Predictions of a model fitted to DFT (not first-principles results).

We ran ML-r2SCAN on Li6AlIrF12 (space group Cmc21) and found that its predicted E_gap is 3.26 eV.
We ran ML-HSE06 with spin–orbit coupling on Si0.125Ge0.875/Si0.6875Ge0.3125 on GaAs(001) (remark: this method failed a lab check) and found that its electron barrier from Si0.125Ge0.875 into Si0.6875Ge0.3125 is -0.48 eV.
When As8S3 (space group R32) is calculated with ML-r2SCAN, the shear modulus of elasticity is 7.4 GPa.
We ran ML-r2SCAN with HSE06 band edges on an AuCu3/CdS(10-10) Schottky junction (remark: this method failed a lab check) and found that its n-type Schottky barrier height is 0.38 eV.
When the junction between AlAs1−xSbx (x = 0.625) and InxAl1−xP (x = 0.8125), (001) orientation, at the in-plane lattice constant of InP is calculated with ML-HSE06 with spin–orbit coupling (remark: this method failed a lab check), the electron barrier from AlAs0.375Sb0.625 into In0.8125Al0.1875P is -0.37 eV.
We ran ML-r2SCAN on CaY5Os6 (space group Immm) and found that its unscreened plasma frequency is 5.47 eV.
When SnPt on HfO2 is calculated with ML-r2SCAN (remark: a learned potential made the glass; this method failed a lab check), the gate electrode EWF is 4.43 eV.
We ran ML-r2SCAN on MgBeSn2P4 (space group I-4) and found that its shear modulus of elasticity is 39.7 GPa.